At the ML-r²SCAN+rVV10 level, amorphous Al64Sc22Mg14 oxynitride with 33% N (remark: a learned potential made the glass) shows a gravimetric density of 3.20 g/cm³. According to ML-r²SCAN+rVV10, amorphous Al45Ba34Si21 oxide (remark: a learned potential made the glass) has a gravimetric density of 3.86 g/cm³. According to ML-r²SCAN with HSE06 band edges, ScGa on Si(110) (remark: this method failed a lab check) has a φBn of 0.30 eV. According to ML-DFT (r2SCAN), glassy TaSbTeSe (atomic ratio Ta:Sb:Te:Se = 37:28:22:13) (remark: a learned potential made the glass) has an ε(0) of 22.3. According to ML-DFT (r2SCAN), melt-quenched amorphous NiCoFeB (atomic ratio Ni:Co:Fe:B = 38:26:23:13) (remark: a learned potential made the glass) has a gravimetric density of 8.27 g/cm³. According to an ML model of a learned potential, amorphous As40Se60 has a specific mass of 4.23 g/cm³. At the ML-DFT (r2SCAN) level, the (010) Bi3NbTa12O36 surface (Cm) shows an IP of 4.72 eV. At the ML-DFT (r2SCAN) level, neutral Vac_O in zircon-type DyVO4 (O-rich) shows an E_form of 5.81 eV. According to ML-DFT (r2SCAN), Bi4B3C5 (Pmm2) has a compression modulus of 67 GPa. At the ML-r²SCAN+rVV10 with HSE06 band edges level, Rh(001)/antifluorite-type Li2O(110) shows a φBn of 3.74 eV. At the ML-DD-r²SCANH with spin-orbit coupling level, RbRaZnClO6 (F-43m) shows a predicted bandgap of 3.51 eV. At the ML-r²SCAN+rVV10 with HSE06 band edges level, orthorhombic VB(010)/perovskite YScO3(100) (remark: this method failed a lab check) shows a φBn of 1.95 eV.